Estimates, from a fitted model

Columns: ML-estimated highest phonon frequency [wavenumbers]; ML-estimated volume per atom [Å³]
YNO3 | 1246, 12.56
Ba2NbSbO6 | 797, 15.53
La4Bi2O9 | 627, 17.43
B6Pt5 | 771, 10.61
Mg3Zr2Cr3H6O19 | 2010, 11.36
LuGaO3 | 705, 11.96
SrNi2(AsO4)2 | 926, 12.33
Ba3Al2As4 | 348, 29.7
Mn2Zn3Si3IrN10 | 984, 11.54
LuH1.96N0.0196O0.0004 | 1247, 10.64
Ca5Hf3O11 | 712, 13.16
PPbO3 | 1089, 14.62
Co2Cr(PO4)2 | 1143, 11.20
P4_2/mnm In2MoO6 | 850, 12.09
nickel(IV) oxide | 653, 9.76
SrMgPr2O5 | 635, 14.09
SnVO2 | 621, 13.50
SnReO4 | 789, 11.51
Li2C2Cl4 | 1145, 19.00
YTeBr | 200, 34.1
Na5TiBS6 | 810, 21.4
indium orthoarsenate | 960, 12.81
AlKO7V2 | 1031, 14.01
Sr5La6Au2O17 | 646, 15.97
BeSiAs2 | 553, 18.75
RbTiC2 | 1376, 20.0
Y3CrN4 | 654, 13.45
Mg2GeS4 | 440, 20.5
Sr2Mg2ZnS6O23 | 1254, 12.37
P4_2/mmc CsAg0.6Ir0.4C2 | 1999, 27.8
SrNb0.1Ti0.9O3 | 689, 11.94
TaAg3S4 | 405, 25.0